According to ML-r2SCAN+rVV10, P63/mmc Zr2N2S(0001) on Cmcm BaZnOS(010) (remark: this method failed a lab check) has a work of separation of 0.63 J/m².